crystal	method	interfacial energy γ [J/m²]
dicobalt silicide/4H-SiC(000-1) interface	ML-DFT (r2SCAN)	1.95
La3Sn7 on 3C-SiC(001)	ML-DFT (r2SCAN)	1.70
yttrium dicarbide/gallium nitride (10-10) interface	ML-DFT (r2SCAN)	0.70
lanthanum monosulfide/aluminum nitride (0001) interface	ML-DFT (r2SCAN)	1.71